Surrogate-model predictions

## Fm-3m Tl2PtCl6(111) on top of Fd-3m Ge(111)
surrogate r2SCAN+rVV10 results
ideal work of separation: 0.72 J m⁻²

## R-3c Ti2O3(01-12) on top of Pm-3m AuZn(110)
surrogate r2SCAN+rVV10 results
ideal work of separation: 1.4 J m⁻²

## Sb(0001) deposited on Si2N2O(110) (sinoite structure)
surrogate r2SCAN+rVV10 results
remark: this method failed its lab check
ideal work of separation: 0.65 J m⁻²

## P63/mmc Be(0001) on top of P42/mnm V8N(110)
surrogate r2SCAN+rVV10 results
ideal work of separation: 3.72 J m⁻²

## Fe(110) deposited on ScB2(10−11) (aluminium diboride structure)
surrogate r2SCAN+rVV10 results
remark: this method has passed no lab check, and failed one on pairs that react
ideal work of separation: 4.17 J m⁻²

## Ir(111) on BaF2(110) (fluorite structure)
surrogate r2SCAN+rVV10 results
remark: this method failed a lab check: a work of adhesion's change between two substrates
ideal work of separation: 0.5 J m⁻²

## Ag(111) deposited on Si-terminated Mo3Si(110) (A15 structure)
surrogate r2SCAN+rVV10 results
remark: this method has passed no lab check, and failed one on pairs that react
ideal work of separation: 2.3 J m⁻²

## I-4 Ni3P(100) on top of Pm-3m Na3OCl(100)
surrogate r2SCAN+rVV10 results
remark: this method failed a lab check: work of separation
ideal work of separation: 1.82 J m⁻²

## Fm-3m LuS(100) on top of Fm-3m SnF3(100)
surrogate r2SCAN+rVV10 results
remark: this method failed a lab check: work of separation
ideal work of separation: 2.42 J m⁻²

## Pca21 PtGeSe(100) on P-4m2 CdZnTe2(001) [zincblende (100)]
surrogate r2SCAN+rVV10 results
ideal work of separation: 0.84 J m⁻²

## P63/mmc Tc(0001) on top of I4/mmm Bi2O2Se(103)
surrogate r2SCAN+rVV10 results
remark: this method failed a lab check: work of separation
ideal work of separation: 2.18 J m⁻²

## P42/mnm RuO2(110) on top of P63/mmc Co(0001)
surrogate r2SCAN+rVV10 results
ideal work of separation: 2.47 J m⁻²

## Cu3Au(111) deposited on MoB2(10−14) (rhombohedral MoB2 structure)
surrogate r2SCAN+rVV10 results
remark: this method has passed no lab check, and failed one on pairs that react
ideal work of separation: 2.89 J m⁻²

## P63/mmc Mg(0001) on Pm-3m Ba3SnO(110)
surrogate r2SCAN+rVV10 results
ideal work of separation: 0.67 J m⁻²

## P-3m1 Zr5Te6(10-10) on I4/mmm TiAl3(101)
surrogate r2SCAN+rVV10 results
ideal work of separation: 1.85 J m⁻²

## P42/mnm IrO2(110) on top of Fd-3m ScNi2(100)
surrogate r2SCAN+rVV10 results
ideal work of separation: 4.44 J m⁻²

## P63/mmc Tm(0001) on Pm-3m RuAl(110)
surrogate r2SCAN+rVV10 results
ideal work of separation: 3.94 J m⁻²

## P6422 TaSi2(10-11) on top of P4/mmm FePd(101)
surrogate r2SCAN+rVV10 results
ideal work of separation: 3.64 J m⁻²

## Fm-3m Ca(110) on top of Pa-3 PdSb2(100)
surrogate r2SCAN+rVV10 results
ideal work of separation: 1.99 J m⁻²

## R-3 CaMgC2O6(10-14) on top of P-3m1 SrMg2N2(0001)
surrogate r2SCAN+rVV10 results
ideal work of separation: 0.69 J m⁻²

## Immm Ti3B4(001) on top of P-6m2 ZrTe(11-20)
surrogate r2SCAN+rVV10 results
ideal work of separation: 2.02 J m⁻²

## Pm-3m Fe4N(100) on P63/mmc Be(0001)
surrogate r2SCAN+rVV10 results
ideal work of separation: 3.97 J m⁻²

## Cmcm NiB(111) on top of Pmmn Cu3Ge(001)
surrogate r2SCAN+rVV10 results
ideal work of separation: 2.39 J m⁻²

## P4/nmm TaMoN(001) on I4/mmm TiAl3(001)
surrogate r2SCAN+rVV10 results
ideal work of separation: 2.21 J m⁻²